# Predictions of a model fitted to DFT for materials that may not exist (not calculations)

We ran ML-r²SCAN on the (100) surface of Ce4 Dy11 S22 (space group C2/m, No. 12) and found that its tensile surface stress averaged over directions is 0.4 N/m.